Within ML-r²SCAN, a neutral lanthanum vacancy in LaCuGe (I41md) (La-rich) is found to have a formation energy of 4.39 eV.

Within ML-r²SCAN, a neutral Y vacancy in YScIr3Al (R3m) (Y-rich) is found to have a formation energy of 3.19 eV.

A neutral oxygen vacancy in ZrAs2O5 (P-1) (O-rich) was studied in ML-r²SCAN, where its formation energy equals 3.63 eV.

A neutral beryllium vacancy in Cu2Be7O9 (P-4b2) (Be-rich) was studied in ML-r²SCAN, where its formation energy equals 6.32 eV.

A neutral bismuth vacancy in Bi2Mg4O9 (P-3c1) (Bi-rich) was studied in ML-r²SCAN, where its formation energy equals 7.93 eV.

A neutral tellurium vacancy in Ce3GeTe2 (C2/m) (Te-rich) was studied in ML-r²SCAN, where its formation energy equals 4.41 eV.

Within ML-r²SCAN, a neutral cadmium vacancy in Cd3InS4 (Pmn21) (Cd-rich) is found to have a formation energy of 0.87 eV.

Within ML-r²SCAN, a neutral lutetium vacancy in Lu3ScO6 (Ia-3) (Lu-rich) is found to have a formation energy of 13.92 eV.

Within ML-r²SCAN, a neutral oxygen vacancy in Ge(SeO3)2 (P21/c) (O-rich) is found to have a formation energy of 3.04 eV.

A neutral phosphorus vacancy in Fe6PSi (P4/mmm) (P-rich) was studied in ML-r²SCAN, where its formation energy equals 2.49 eV.

A neutral sulfur vacancy in Sc2ZrS3 (P63/mmc) (S-rich) was studied in ML-r²SCAN, where its formation energy equals 4.48 eV.

A neutral palladium vacancy in TbPd2As2 (P4/nmm) (Pd-rich) was studied in ML-r²SCAN, where its formation energy equals 0.59 eV.